Machine-learning estimates, not calculations

P63/mmc NiSb(10-11) on P4/mmm MnPt(110) was studied in ML-estimated r²SCAN+rVV10, where its work of separation equals 3 J/m2.

Within ML-estimated r²SCAN+rVV10, TmAu(110)/Rh(111) is found to have a work of separation of 3.98 J/m2.

HoRh(110)/In2Ge2O7(010) was studied in ML-estimated r²SCAN+rVV10 (remark: this method failed a lab check: work of separation), where its work of separation equals 3 J/m2.

Ti4O5(100)/Co2MnSn(100) was studied in ML-estimated r²SCAN+rVV10, where its work of separation equals 3.61 J/m2.